A fitted model's guesses for possibly hypothetical materials:

compound; space group; method; remark; result
a-Ti-La-Ta-O (cation ratio Ti:La:Ta = 52:38:10); -; ML-r2SCAN+rVV10; a learned potential made the glass; ρ 5.5 g cm⁻³
hexagonal GaGe(CO3)F; P-6m2; ML-r2SCAN; -; average electron effective mass 1.4 mₑ